Machine-learning estimates, not calculations

According to ML-estimated r²SCAN+rVV10, I41/amd YSi2(103) on P-3m1 Ti2O(10-10) has a work of separation of 3.44 J m-2.
According to ML-estimated r²SCAN+rVV10, pyrochlore Ca₂Nb₂O₇(110) deposited on cubic CdS(110) has a work of separation of 0.39 J m-2.
At the ML-estimated r²SCAN+rVV10 level, tetragonal Hf₅Te₄(110) deposited on CsCl-type NdCd(100) shows a work of separation of 1.64 J m-2.
At the ML-estimated r²SCAN+rVV10 level, F-43m ScPtSb(110) on F-43m BN(110) shows a work of separation of 1.15 J m-2.